# A fitted model's guesses for possibly hypothetical materials (not calculations)

[ML-r2SCAN with HSE06 band edges] LaZn/diamond(110) interface (remark: this method failed a lab check): Schottky barrier to the conduction band = 4.26 eV
[ML-r2SCAN with HSE06 band edges] ZrCu5 on In2AsP(001) (remark: this method failed a lab check): Schottky barrier to the conduction band = -0.15 eV